Estimates, from a fitted model

Each compound, then its ML-estimated zero-frequency dielectric constant
FeBO₂: 9
NFeO3: 11
Sr₄BaNb₄O₁₅: 53
MgNiO2 (Fm-3m): 10
RbMg2BiO4 (P4/nmm): 12
Cr3NdO6: 16
HoNbO6Ti: 26
Li₂.₁₈₄Na₀.₉₃₆PO₄: 6.5
PbPt₀.₆₅C₀.₃₅O₃: 25
Ba2Mg0.97Zn0.03WO6: 18
TlV₃O₉: 14
ScAsSe4 (C2/c): 14
NaTlS2O8: 9
BaSn(SiTe₃)₃: 14
La2Er3Cr3NiO13: 22
Sr₃LaNb₃S₁₂: 24